All values below are estimates from a machine-learned model of what the named method would give, not calculations or measurements. Some random noise has been added.

For a complex of interstitial W and interstitial B in zinc blende Si0.5Ge0.5 (an ordered alloy), the E_b (energy released on pairing) for neutral defects expected from ML-HSE is about 1.5 eV.
The association energy (positive = bound) for neutral pair from neutral constituents for interstitial Ag next to interstitial Cr in diamond-cubic Ge (Fd-3m), according to ML-HSE, is about 0.5 eV.
As for the Hf interstitial added to a monovacancy with three Zn substituted in its first shell in diamond cubic Si (Fd-3m), the trap binding energy (last interstitial only, all species neutral, positive if trapped) with ML-HSE comes out at 2.2 eV.
At the ML-HSE level, the binding energy E_b (neutral defects, energy cost of separating the pair) for the In-Cd pair (In_Ge–Cd_Si) in zinc-blende SiGe (F-43m, #216, an ordered alloy) is about 0.81 eV.
Property: binding energy of the complex for neutral defects (energy released on pairing); system: Mg on Si's site next to interstitial F in diamond cubic Si (Fd-3m); ML-HSE value: 2.32 eV.
Property: binding energy (energy cost of separating the pair) for neutral defects; system: a complex of substitutional sodium on the germanium site and substitutional arsenic on the silicon site (NaGe–AsSi) in zinc blende SiGe (#216, alloy with ordered site occupancy); ML-HSE value: 2.1 eV.
Within the ML-HSE approximation, the total binding energy for a vacancy whose nearest neighbours include two Sn and one As in α-germanium (remark: all defects neutral) takes the value 2.2 eV.
If you need the interstitial-to-cluster binding energy for a vacancy with four Be on neighbouring lattice sites in Si (silicon) with a single Ni interstitial attached (remark: all defects neutral), ML-HSE gives 1.64 eV.
